Estimated by a model fitted to DFT

estimated DFT (r2SCAN) predicts that the indium–vacancy pair moving on the hafnium sublattice in monoclinic HfO2 (net charge -5) has a migration barrier of 2.25 eV.
ML-estimated hybrid DFT (HSE06) predicts that the complex formed by calcium on the gallium site and phosphorus on the arsenic site (CaGa–PAs) in CuAu-type GaInAs2 (ordered mixed crystal) (remark: shallow levels aren't counted) has a (−1/0) thermodynamic transition level below the conduction band edge of 0.57 eV.
ML-hybrid DFT (HSE06) predicts that the complex formed by magnesium on the indium site and tantalum on the indium site (MgIn–TaIn) in InP has a pair binding energy for neutral pair from neutral constituents (energy cost of separating the pair) of 1.51 eV.
surrogate hybrid DFT (HSE06) predicts that Ge on Sc's site next to Mg on Sc's site in cubic Sc2O3 [Ia-3] has a pair binding energy for neutral pair from neutral constituents (energy cost of separating the pair) of 4.32 eV.
ML-estimated DFT (r2SCAN) predicts that Mn_i migration in tetragonal ZrO2 (triply positive) has a migration barrier of 2.08 eV.
ML-estimated hybrid DFT (HSE06) predicts that the complex formed by boron on the silicon site and a nitrogen interstitial defect (B_Si–N_i) in zincblende SiGe (ordered mixed crystal) (remark: shallow levels aren't counted) has a (−1/0) thermodynamic transition level above the valence band edge of 0.67 eV.
ML-hybrid DFT (HSE06) predicts that the complex formed by gold on the silicon site and titanium on the silicon site (AuSi–TiSi) in 4H-SiC [No. 186] has a pair binding energy for neutral pair from neutral constituents (energy cost of separating the pair) of 0.17 eV.
surrogate hybrid DFT (HSE06) gives the complex formed by calcium on the silicon site and a lithium interstitial defect (Ca_Si–Li_i) in α-quartz SiO2 (remark: shallow levels aren't counted) a (+1/+2) thermodynamic transition level above the valence band edge of 0.35 eV.
estimated hybrid DFT (HSE06) predicts that Li on Ga's site next to Sn on Ga's site in wurtzite GaN [P63mc] has a pair binding energy for Li_Ga (q = -2) + Sn_Ga (q = +1) ⇌ (Li_Ga–Sn_Ga) (q = -1) (energy cost of separating the pair) of 1.01 eV.
ML-predicted hybrid DFT (HSE06) predicts that the complex formed by phosphorus at a substitutional site and selenium at a substitutional site (PC–SeC) in cubic diamond (C) has a pair binding energy for EF = Ev + Eg/2 (energy cost of separating the pair) of -1.22 eV.
estimated hybrid DFT (HSE06) gives the complex formed by carbon on the sulfur site and a lithium interstitial defect (C_S–Li_i) in 2H-MoS2 [No. 194] a pair binding energy for C_S (q = -1) + Li_i (q = +1) ⇌ (C_S–Li_i) (q = 0) (energy cost of separating the pair) of 0.83 eV.
ML-estimated hybrid DFT (HSE06) gives the complex formed by phosphorus on the oxygen site and a chromium interstitial defect (P_O–Cr_i) in Si2N2O [No. 36] a pair binding energy for P_O (q = -1) + Cr_i (q = +1) ⇌ (P_O–Cr_i) (q = 0) (energy cost of separating the pair) of 1.67 eV.
surrogate hybrid DFT (HSE06) predicts that the complex formed by niobium on the gallium site and a chlorine interstitial defect (Nb_Ga–Cl_i) in GaAs (remark: shallow levels aren't counted) has a (0/+1) thermodynamic transition level below the conduction band edge of 0.61 eV.
ML-estimated hybrid DFT (HSE06) gives Ag on Ge's site next to Bi on Ge's site in diamond-cubic Ge [Fd-3m] (remark: shallow levels aren't counted) a (−1/0) thermodynamic transition level above the valence band edge of 0.29 eV.
ML-predicted hybrid DFT (HSE06) predicts that the complex formed by carbon on the tungsten site and a sodium interstitial defect (C_W–Na_i) in 2H-WSe2 has a pair binding energy for C_W (q = -1) + Na_i (q = +1) ⇌ (C_W–Na_i) (q = 0) (energy cost of separating the pair) of 0.69 eV.
surrogate hybrid DFT (HSE06) predicts that the complex formed by sodium on the zinc site and scandium on the zinc site (NaZn–ScZn) in cubic ZnS has a pair binding energy for neutral pair from neutral constituents (energy cost of separating the pair) of 3.66 eV.
ML-estimated hybrid DFT (HSE06) gives the complex formed by calcium on the silicon site and germanium on the silicon site (CaSi–GeSi) in β-Si3N4 (remark: shallow levels aren't counted) a (0/+1) thermodynamic transition level below the conduction band edge of 5.4 eV.
ML-predicted hybrid DFT (HSE06) predicts that the complex formed by tantalum on the zinc site and a fluorine interstitial defect (Ta_Zn–F_i) in ZnO (remark: shallow levels aren't counted) has a (+1/+2) thermodynamic transition level below the conduction band edge of 0.43 eV.
surrogate hybrid DFT (HSE06) predicts that the complex formed by aluminum on the zirconium site and phosphorus on the hafnium site (AlZr–PHf) in ZrHfO4 [No. 7] (ordered mixed crystal) has a pair binding energy for Al_Zr (q = -1) + P_Hf (q = +1) ⇌ (Al_Zr–P_Hf) (q = 0) (energy cost of separating the pair) of 0.63 eV.
ML-predicted hybrid DFT (HSE06) gives the complex formed by platinum at a substitutional site and an iron interstitial defect (Pt_Si–Fe_i) in Si a pair binding energy for Pt_Si (q = 0) + Fe_i (q = 0) ⇌ (Pt_Si–Fe_i) (q = 0) (energy cost of separating the pair) of 0.99 eV.
ML-predicted hybrid DFT (HSE06) predicts that the complex formed by silicon on the germanium site and an iron interstitial defect (Si_Ge–Fe_i) in α-quartz GeO2 [No. 152] (remark: shallow levels aren't counted) has a (+1/+2) thermodynamic transition level above the valence band edge of 2.09 eV.
surrogate hybrid DFT (HSE06) predicts that the complex formed by lanthanum on the aluminum site and a nitrogen vacancy (LaAl–VN) in AlN (remark: shallow levels aren't counted) has a (−2/−1) thermodynamic transition level above the valence band edge of 5.26 eV.
ML-predicted hybrid DFT (HSE06) predicts that In on Al's site next to Na on Al's site in zinc-blende AlAs [F-43m] (remark: shallow levels aren't counted) has a (−2/−1) thermodynamic transition level above the valence band edge of 0.78 eV.
ML-hybrid DFT (HSE06) predicts that a gallium divacancy (VGa–VGa) in beta-Ga2O3 [No. 12] (remark: shallow levels aren't counted) has a (−3/−2) thermodynamic transition level above the valence band edge of 2.48 eV.
ML-DFT (r2SCAN) predicts that the molybdenum–vacancy pair moving on the carbon sublattice in rocksalt TaC has a migration barrier of 3.95 eV.
estimated hybrid DFT (HSE06) predicts that Ge_i migration in bulk 2H-WS2 (net charge 0) has a migration barrier of 1.05 eV.
ML-estimated hybrid DFT (HSE06) gives the complex formed by aluminum on the magnesium site and barium on the magnesium site (AlMg–BaMg) in MgO a pair binding energy for n-type limit, EF = Ec (energy cost of separating the pair) of 0.34 eV.
estimated hybrid DFT (HSE06) predicts that the complex formed by niobium on the lanthanum site and tellurium on the oxygen site (NbLa–TeO) in A-type La2O3 has a pair binding energy for Nb_La (q = -2) + Te_O (q = -2) ⇌ (Nb_La–Te_O) (q = -4) (energy cost of separating the pair) of 1.2 eV.
ML-predicted DFT (r2SCAN) gives the carbon–vacancy pair moving on the oxygen sublattice in zircon-type ZrSiO4 (doubly negative) a migration barrier of 3.93 eV.
ML-hybrid DFT (HSE06) gives the complex formed by hafnium on the titanium site and niobium on the titanium site (HfTi–NbTi) in rutile TiO2 (remark: shallow levels aren't counted) a (0/+1) thermodynamic transition level above the valence band edge of 3.15 eV.
ML-estimated hybrid DFT (HSE06) predicts that N on O's site next to interstitial F in cubic Y2O3 [Ia-3] has a pair binding energy for EF = Ev + Eg/2 (energy cost of separating the pair) of -0.1 eV.
ML-estimated hybrid DFT (HSE06) gives the complex formed by indium on the tin site and silicon on the tin site (InSn–SiSn) in rutile SnO2 a pair binding energy for neutral pair from neutral constituents (energy cost of separating the pair) of 0.72 eV.